Estimates for ideal, clean interfaces

{"compound": "antifluorite K2S(111) with an orthorhombic InS(010) overlayer", "method": "estimated r2SCAN+rVV10", "separation work [J m⁻²]": 0.3}
{"compound": "trigonal Ta2C(0001) with a B2 NdCd(110) overlayer", "method": "estimated r2SCAN+rVV10", "separation work [J m⁻²]": 3.1}
{"compound": "cubic C(111) with an orthorhombic InI(001) overlayer", "method": "estimated r2SCAN+rVV10", "separation work [J m⁻²]": 1.3}
{"compound": "P4/mmm MnPd(001) on Fm-3m TiN(100)", "method": "estimated r2SCAN+rVV10", "separation work [J m⁻²]": 2.4}